# A fitted model's guesses for real and hypothetical materials (not first-principles results)

MgCu2SiSeS3 (Cm, No. 8), neutral Si-site vacancy (V_Si), Si-rich by ML-r²SCAN → ΔEf 4.50 eV
intermetallic LaMgZn11 (C2/m, No. 12), neutral La-site vacancy (V_La), La-rich by ML-r²SCAN → ΔEf 3.73 eV
RuB4 (Pnnm), neutral Ru vacancy, Ru-rich by ML-r²SCAN → ΔEf 3.21 eV
niobium aluminum nitride Nb5Al2N3 (R-3m, No. 166), neutral Al-site vacancy (V_Al), Al-rich by ML-r²SCAN → ΔEf 2.75 eV
cesium potassium nickel sulfide CsKNi3S4 (C2, No. 5), neutral K-site vacancy (V_K), K-rich by ML-r²SCAN → ΔEf 2.78 eV
intermetallic CoAl (P4/mmm, No. 123), neutral Co-site vacancy (V_Co), Co-rich by ML-r²SCAN → ΔEf 1.30 eV
KNaGaCuS3 (P21/c), neutral S vacancy, S-rich by ML-r²SCAN → ΔEf 2.77 eV
barium strontium platinum germanide BaSrPtGe (R3m, No. 160), neutral Ba-site vacancy (V_Ba), Ba-rich by ML-r²SCAN → ΔEf 2.43 eV
Mo4O5 (I41/amd), neutral O vacancy, O-rich by ML-r²SCAN → ΔEf 4.61 eV
calcium titanium nitride Ca5Ti2N6 (C2/c, No. 15), neutral N-site vacancy (V_N), N-rich by ML-r²SCAN → ΔEf 3.57 eV
La3Ag3Al2 (Pmm2), neutral Al vacancy, Al-rich by ML-r²SCAN → ΔEf 1.46 eV
palladium phosphide Pd3P (Cmcm, No. 63), neutral Pd-site vacancy (V_Pd), Pd-rich by ML-r²SCAN → ΔEf 1.08 eV
aluminum indium nitride AlInN2 (P-43m, No. 215), neutral In-site vacancy (V_In), In-rich by ML-r²SCAN → ΔEf 6.18 eV
radium copper oxide RaCu3O4 (Cmmm, No. 65), neutral Cu-site vacancy (V_Cu), Cu-rich by ML-r²SCAN → ΔEf 1.55 eV
intermetallic CaAu2Sn2 (P4/nmm, No. 129), neutral Sn-site vacancy (V_Sn), Sn-rich by ML-r²SCAN → ΔEf 0.64 eV
Al5Ga5Fe8 (I4/mmm), neutral Fe vacancy, Fe-rich by ML-r²SCAN → ΔEf 0.21 eV